Estimates for ideal, clean interfaces

| Compound | Theory | Remark | Work of separation [J/m²] |
|---|---|---|---|
| Co(111) (Fm-3m)/SrWO4(001) (I41/a) | ML-predicted r2SCAN+rVV10 | this method failed a lab check: work of separation | 0.9 |
| Mo(110) on top of YAlO3(100) | ML-predicted r2SCAN+rVV10 | this method failed a lab check: a work of adhesion's change between two substrates | 1.9 |
| Ti(0001) (P63/mmc)/Ti6O(0001) (P-31c) | ML-predicted r2SCAN+rVV10 | - | 4.7 |
| PrH2(111) (Fm-3m)/GaAs(111)B (F-43m) | ML-predicted r2SCAN+rVV10 | this method failed a lab check: work of separation | 1.7 |
| InGaAs2(001) (P-4m2) [zincblende (100)]/AlAs(100) (F-43m) | ML-predicted r2SCAN+rVV10 | - | 1.7 |
| Pd(111) on top of Ca-terminated CaTiO3(010) | ML-predicted r2SCAN+rVV10 | this method failed a lab check: a work of adhesion's change between two substrates | 1.2 |
| La(001) on top of MoB(110) | ML-predicted r2SCAN+rVV10 | this method has passed no lab check, and failed one on pairs that react | 2.8 |
| HfGe2(001) (Cmcm)/Ag3Sn(001) (Pmmn) | ML-predicted r2SCAN+rVV10 | - | 1.6 |
| TmMg(110) (Pm-3m)/Ta2N(11-2-1) (P-31m) | ML-predicted r2SCAN+rVV10 | - | 3.1 |
| MgMoO4(110) (C2/m)/MgSiAs2(110) (I-42d) | ML-predicted r2SCAN+rVV10 | - | 0.6 |
| SbI3(0001) (R-3)/LaSeF(0001) (P63/mmc) | ML-predicted r2SCAN+rVV10 | - | 0.3 |
| VNi3(001) (I4/mmm)/HfB2(10-11) (P6/mmm) | ML-predicted r2SCAN+rVV10 | - | 4.9 |